Cd(0001) on top of HfO2(101) (tetragonal zirconia structure) by ML-r2SCAN+rVV10 -> spacing 2.6 Å
CuZn(110) on CaSnO3(001) (orthorhombic perovskite structure) by ML-r2SCAN+rVV10 -> spacing 1.7 Å
In(101) on Al2O3(0001) (corundum structure) by ML-r2SCAN+rVV10 -> spacing 2.4 Å
Ce(001) on Li3PO4(010) (lithiophosphate structure) by ML-r2SCAN+rVV10 -> spacing 2.6 Å
Zn(0001) on top of MoB2(01−12) (rhombohedral MoB2 structure) by ML-r2SCAN+rVV10 -> spacing 1.8 Å
Fe(110) on top of LaOCl(001) (matlockite structure) by ML-r2SCAN+rVV10 -> spacing 2.2 Å
CuPd(110) on Ti-ended TiB2(0001) (aluminium diboride structure) by ML-r2SCAN+rVV10 -> spacing 2.2 Å
Au(001) on top of Nb2O5(111) (B-type pentoxide structure) by ML-r2SCAN+rVV10 -> spacing 2.1 Å
Fe(110) on top of B2O3(01−11) (trigonal boria structure) by ML-r2SCAN+rVV10 -> spacing 1.9 Å
Ni(001) on Ta2C(0001) (anti-CdI2 structure) by ML-r2SCAN+rVV10 -> spacing 2.0 Å
Tl(0001) on top of ZrN(001) (rock salt structure) by ML-r2SCAN+rVV10 -> spacing 3.0 Å
Sn(100) on top of TiSi2(010) (C49 structure) by ML-r2SCAN+rVV10 -> spacing 2.1 Å